# A fitted model's guesses for materials that may not exist (not calculations)

When a (113) slab of Hf5NbZn2CdRh4 [P4/mmm, tetragonal] is calculated with ML-r2SCAN, the work function Φ is 4.13 eV.

We ran ML-r2SCAN+rVV10 with HSE06 band edges on gold(111) in contact with tin dioxide (100) and found that its barrier height ΦBn is -0.34 eV.